Estimated by a model fitted to DFT

formula & method & remark & work of separation [J/m²] \\
\hline
Nb3Sn(100) [Pm-3n]/HfSiS(001) [P4/nmm] stack & ML-predicted r²SCAN+rVV10 & - & 1.47 \\
I4/mcm Zr2Si(001) on Pnnm PtO2(110) & ML-predicted r²SCAN+rVV10 & this method failed a lab check: work of separation & 6.64 \\
Fm-3m Fe3Al(110) on Cmcm NiB(010) & ML-predicted r²SCAN+rVV10 & - & 3.83 \\
NiAl(110) [Pm-3m]/Ir2Si(010) [Pnma] stack & ML-predicted r²SCAN+rVV10 & - & 3.85 \\